Source of all values: a machine-learned model estimating the named method's output, not calculations or measurements. Some random noise has been added.

The predicted minimum segregation energy (interface minus semiconductor interior, at the most favourable site) for one F atom in an interstitial position at the interface that SiGe(100) forms with ZrSi$_2$ (remark: an idealized interface), using ML-predicted r²SCAN, is -1.11 eV.
As for a-Y$_{0.8}$Al$_{0.2}$O$_{1.5}$ on Si(100) with an interstitial Co atom at the interface (remark: an idealized interface; a learned potential made the glass), the bulk-to-interface transfer energy (dopant energy at the best interface site minus that in the semiconductor) with ML-predicted r²SCAN comes out at about -0.27 eV.
Density functional theory with ML-predicted r²SCAN puts the segregation energy (final minus initial energy as the dopant leaves the semiconductor interior for the best interface site) for an extra Pt atom between lattice sites at the Si(100) face beneath a layer of Hf$_4$CuSi$_4$ (remark: an idealized interface) at -2.8 eV.
ML-predicted r²SCAN segregation energy per atom (most stable interface position minus a position inside the semiconductor) for an extra W atom between lattice sites at the boundary between Ge(100) and a film of YB$_2$ (relaxed from COD 1510853) (remark: an idealized interface): -3.0 eV.
In the case of one Ag atom in an interstitial position at the junction of a-Sc$_{0.6}$La$_{0.4}$O$_{1.5}$ and Si(100) (remark: an idealized interface; a learned potential made the glass), the dopant segregation energy from ML-predicted r²SCAN is -1.4 eV.
For the segregation energy (dopant energy at the best interface site minus that inside the semiconductor) of substitutional B on the Si site in the interfacial region of Pt$_2$Ge/Si(111) (remark: an idealized interface), ML-predicted r²SCAN yields 0.03 eV.
Within ML-predicted r²SCAN, the interfacial segregation energy (energy at the preferred interface site, taking the semiconductor interior as zero) for Ni at an interstitial site at the interface that Ge(110) forms with NbGe$_2$ (remark: an idealized interface) comes to about -2.0 eV.
For the interfacial segregation energy (energy at the preferred interface site, taking the semiconductor interior as zero) of the Y$_5$Ge$_3$ (Mn5Si3 type)/Si(100) heterointerface hosting one S atom in place of a host Si atom (remark: an idealized interface), ML-predicted r²SCAN yields -2.9 eV.
We report the ML-predicted r²SCAN interfacial segregation energy for one W atom in an interstitial position at the junction of Rh and Ge(110) (remark: an idealized interface) as -3.8 eV.
ML-predicted r²SCAN | As on a host lattice site at the interface of Si(111) with an overlayer of NbPt$_2$ (relaxed from COD 1523673) (remark: an idealized interface) | bulk-to-interface transfer energy (dopant energy at the best interface site minus that in the semiconductor) | about -0.9 eV
As for one Sc atom in an interstitial position where Er$_5$Si$_3$ meets Si(100) (remark: an idealized interface), the segregation energy (minimum dopant energy over interface sites minus its energy within the semiconductor) with ML-predicted r²SCAN comes out at -2.42 eV.
We report the ML-predicted r²SCAN interface segregation energy (referenced to the dopant inside the semiconductor, negative if the best interface site attracts it) for one Pt atom in an interstitial position at the boundary between Si(111) and a film of YGa$_2$ (remark: an idealized interface) as about -2.03 eV.
Q: What is the ML-predicted r²SCAN best-site segregation energy (interface minus semiconductor interior) for F at an interstitial site at the Ge(110) face beneath a layer of Nb$_2$AlC (MAX phase) (remark: an idealized interface)? A: about -1.10 eV.
We consider Be occupying one Ge site at the interface of In (body-centred tetragonal) on Ge(110) (remark: an idealized interface), for which the ML-predicted r²SCAN interfacial segregation energy (energy at the preferred interface site, taking the semiconductor interior as zero) is -0.2 eV.
Method: ML-predicted r²SCAN; property: interface segregation energy (referenced to the dopant inside the semiconductor, negative if the best interface site attracts it); structure: one Ru atom in an interstitial position at the interface that Si(100) forms with BeAu (remark: an idealized interface); value: -2.0 eV.
